Properties predicted by machine learning for known or invented materials:

compound & symmetry & functional & (k_t²)_max [%] \\
\hline
tetragonal GeRb2S4Sr & I-42m & ML-DFT-r2SCAN & 2.55 \\